{"compound": "Sc7Cu3", "space_group": "C2/m", "method": "ML-r²SCAN", "estimated band gap with spin-orbit coupling [eV]": 0.0}
{"compound": "Sn2Cr7Ga2Zn2Ra2O22", "space_group": "P-3m1", "method": "ML-r2SCAN+U", "estimated band gap with spin-orbit coupling [eV]": 0.6}